Properties predicted by machine learning for possibly hypothetical materials (not simulated directly):

formula, symmetry, case, theory, remark, result
rhombohedral MnIn2SnO6, #148, interstitial Mn (Mn_i), ML-HSE, further charges may be stable, ε(+1/0) − E_v 2.09 eV
orthorhombic FeCoB, #46, (010) surface plane, ML-r²SCAN, -, specific surface energy 2.85 J m-2
SrxPb1−xTiO3 (x = 0.5)/BaxCa1−xTiO3 (x = 0.5) heterojunction on a (001) SrTiO3 substrate, -, -, an ML model of a dielectric-dependent hybrid + spin-orbit coupling, this method failed a lab check, conduction band lineup (Ba0.5Ca0.5TiO3 measured from Sr0.5Pb0.5TiO3) -0.10 eV
orthorhombic Cu7Pt, #42, -, ML-r²SCAN, -, rigidity modulus 58 GPa
hexagonal La4Hf3Fe2Si8Pd3, #187, -, ML-r²SCAN, -, rigidity modulus 62 GPa
tetragonal Ta4In3N, #139, -, ML-r²SCAN, -, E_f -0.15 eV atom⁻¹
"a-Co-Ta-B (29 at.% Ta and 11 at.% B, balance Co)", -, -, ML-r²SCAN, a learned potential made the glass; the modulus is about 15% above a fully relaxed glass's, elastic modulus 180 GPa
monoclinic InNi4RhO2, #8, -, ML-GGA-PBEsol, -, rigidity modulus 44.3 GPa
triclinic NdMoO4Br, #2, Ti atom occupying a Nd lattice site (Ti_Nd), ML-r2SCAN with HSE06 band edges, further charges may be stable; 4f levels left out, ε(+1/0) − E_v 1.72 eV
AlxGa1−xAs (x = 0.0625)/InAs heterojunction on a (001) GaAs substrate, -, -, ML-HSE06 + spin-orbit coupling, this method failed a lab check, valence band lineup (Al0.0625Ga0.9375As measured from InAs) -0.38 eV
rhombohedral Sr3ScFeO6, #167, "(11-20) surface plane, from the bulk band edges", ML-r2SCAN+U, -, ionization potential (IP) 3.45 eV
non-crystalline silicon lanthanum hafnium oxide (Si0.66La0.28Hf0.06O1.86), -, -, ML-r²SCAN, a learned potential made the glass, total dielectric constant (electronic + ionic) 9.6
monoclinic Ga2O3, #12, Ni atom occupying a Ga lattice site (Ni_Ga), "an ML model of the study of a defect (r2SCAN, against HSE06's band edges)", further charges may be stable, defect formation energy at mid-gap under the most favorable growth conditions 0.99 eV
orthorhombic Li3AlTiO5, #33, -, ML-r²SCAN, -, static k value 8.8
ZrNiSi, Pnma, "Ni and Si on each other's sites, charge: 0", ML-r²SCAN, -, energy required to interchange two atoms on nearby lattice sites 2.48 eV
Sc5Sn3 in contact with SiGe(110), -, -, ML-r2SCAN with HSE06 band edges, this method failed a lab check, φ_Bn 0.50 eV
non-crystalline La-doped Al2O3 (22 cation % La), -, -, ML-r²SCAN, a learned potential made the glass, predicted band gap E_g including band-tail states 4.13 eV
triclinic ScGaO3, #2, -, ML-r²SCAN, -, E_f -2.95 eV atom⁻¹
HfSiC2, Cmce, -, ML-r²SCAN, -, E_f -0.45 eV atom⁻¹
triclinic Nb6AlGaO18, #1, -, ML-HSE, -, optical dielectric constant 4.73
tetragonal NaGeGaO4, #82, "N atom occupying an O lattice site (N_O), in the growth environment that most promotes this defect", ML-r2SCAN with HSE06 band edges, further charges may be stable, defect formation energy with E_F halfway between the VBM and CBM 2.76 eV
monoclinic Ca2ZnSi2O7, #15, "Ir atom occupying a Si lattice site (Ir_Si), in the growth environment that most promotes this defect", ML-r2SCAN with HSE06 band edges, further charges may be stable, defect formation energy with E_F halfway between the VBM and CBM 2.53 eV
K(110) in contact with BeO(10−10) (wurtzite structure), -, -, ML-r2SCAN+rVV10 with HSE06 band edges, -, φ_Bn 3.49 eV
amorphous Si33Zr19N23C25 at 2.525 g/cm³, -, -, ML-r2SCAN+rVV10, a learned potential made the glass, elastic modulus 193 GPa
NbIr6Au5, Cmmm, -, ML-r²SCAN, -, intraband plasma frequency 4.45 eV
AlAs0.6875P0.3125/In0.75Al0.25As0.5P0.5 on AlAs0.3125Sb0.6875(001), -, -, ML-HSE06 + spin-orbit coupling, this method failed a lab check, conduction band lineup (In0.75Al0.25As0.5P0.5 measured from AlAs0.6875P0.3125) -0.08 eV
tetragonal Be2SeS, #115, -, ML-r²SCAN, -, electronic contribution to the dielectric constant from r2SCAN 5.28
Hf3MgV3SiF24, I4/mmm, "(001) surface, from the bulk band edges", ML-r²SCAN, -, ionization potential (IP) 5.03 eV
orthorhombic Ag3Sb, #59, -, ML-r²SCAN, without LO-TO splitting, highest-frequency Γ mode without LO–TO splitting 139 cm^-1
cubic Ta, #229, dilute V impurity, ML-r²SCAN, -, E_sol relative to the pure solute element 0.31 eV
trigonal CaTa2O6, #162, temperature: 300, ML-r²SCAN, -, "directionally averaged lattice thermal conductivity κ_l at 300 K for a monoisotopic composition (Peierls–Boltzmann equation, r2SCAN) 5.8 W/(m·K)"
trigonal Ba7Sr2Ca3Ag7P11, #143, -, ML-HSE, -, predicted energy gap 0.69 eV